tetragonal Sr6Ca3Ga4Bi2N12 (No. 123)
functional: ML-r2SCAN+rVV10
predicted band-gap energy: 0.0 eV

cubic K4CaPu3O12 (No. 229)
functional: ML-r2SCAN+U+rVV10
predicted band-gap energy: 0.9 eV